{"formula": "KAsO2", "sg": "Pbcm", "xc": "ML-G0W0 with spin-orbit coupling", "estimated band-gap energy [eV]": 6.4}
{"formula": "a-Te–Se (20 at.% Te and 80 at.% Se)", "xc": "ML-HSE06 hybrid DFT", "remark": "a learned potential made the glass", "estimated band gap (tail states excluded) [eV]": 1.7}
{"formula": "pyrite-type PdAs₂(111) on a rhombohedral BiFeO₃(11-20) substrate", "xc": "ML-r2SCAN+rVV10", "remark": "this method failed a lab check", "interfacial work of separation [J m-2]": 1.5}
{"formula": "Eu₄Mg₃HgI₄O₂₄", "sg": "No. 149", "xc": "ML-r2SCAN meta-GGA", "hole mass [m₀]": 9}
{"formula": "CsCu₂Ag₈PS₈", "sg": "No. 121", "xc": "ML-r2SCAN+rVV10", "bulk elastic modulus [GPa]": 60}
{"formula": "NiZr₂S₄", "sg": "No. 8", "xc": "ML-r2SCAN meta-GGA", "hole mass [m₀]": 0.7}
{"formula": "SrSi on SiGe(110)", "xc": "ML-r2SCAN meta-GGA", "interface energy [J m-2]": 0.4}
{"formula": "CoN₂O₄·4H₂O", "sg": "No. 2", "xc": "ML-HSE06 hybrid DFT", "estimated band-gap energy [eV]": 4.3}
{"formula": "FeSb₂Te₄ homobilayer", "xc": "ML-r2SCAN+rVV10", "remark": "this method failed a lab check", "work of adhesion [J m-2]": 0.33}
{"formula": "Sc₂Nb₃Ge₄", "sg": "No. 14", "xc": "ML-r2SCAN meta-GGA", "bulk elastic modulus [GPa]": 147}
{"formula": "Sr₂Hf₃Ge₂Te₁₀", "sg": "No. 65", "xc": "ML-GW (G₀W₀@HSE06)", "estimated band-gap energy [eV]": 0.8}
{"formula": "monolayer ZrNCl on CuZn(110)", "xc": "ML-r2SCAN+rVV10 with HSE06 band edges", "remark": "this method failed a lab check", "Ec − EF at the interface [eV]": 0.3}